Estimated by a model fitted to DFT

compound & theory & remark & work of separation [J/m^2] \\
\hline
Cmcm CaAg(010) on R-3c NdAlO3(01-12) & surrogate r²SCAN+rVV10 & this method failed a lab check: work of separation & 1.47 \\
Ti2GaN (0001) deposited on monoclinic Ga2O3 (100) & surrogate r²SCAN+rVV10 & this method failed a lab check: work of separation & 2.61 \\